Estimates, from a fitted model

For each compound: ML-estimated total thermal conductivity [W/(m K)]; ML-estimated shear modulus [GPa]
Ta₂MoO₈ | 3.20 60
NdNbAsO | 4.47 57
BaAgN | 1.97 24.2
La₂ZnTiS₆ | 0.87 32.5
Ga₂SBr₄ | 1.07 8.2
Na2ZrTeO6 | 3.73 86
ZnSnPSb [I4̄2d] | 3.03 30.3
Er₂Ho₂Lu₂O₂₁Si₆ | 3.91 66
La₃BiS₆ | 0.83 32.6
TmCu₄Sn | 27.1 50
InP₀.₅₃Sb₀.₄₇ | 6.9 27.2
As12Ba6In2Si3Sr3 | 0.92 25.0
CsAs₃HgS₆ | 0.61 11.0
InBi3Rh2 | 8.7 34.1
Dy2W2O9 [P21/c] | 2.70 61
Sc₄SrO₇ | 4.15 87
YB4.845S0.855 | 25.5 112
Ce₀.₂Zr₁.₈Sb | 4.33 52
CrFeBi | 5.8 41.4
Ga0.2In0.8Cu0.88Te2Ag0.1 | 2.15 19.8
NiGeTe₃ | 2.22 16.9
CeFe₃.₆Co₀.₄As₁₂ | 3.95 87
Y₂Te₂S [R3̄m] | 1.84 25.3
KInO2 | 5.9 53
InGeTe₂.₉₅S₀.₀₅ | 0.68 14.5
Na₃InSe₃ | 1.12 9.9
Dy₁₀Sb₃HO₂₂ | 1.58 78
TmRhSb | 10.5 49.7
Zn2GeAs4 | 2.45 32.3
In₂GeO | 2.41 27.8
V0.97Sb0.03Cu3S4 [P-43m] | 4.47 24.4
Mo₃Cl₇ | 2.02 8.8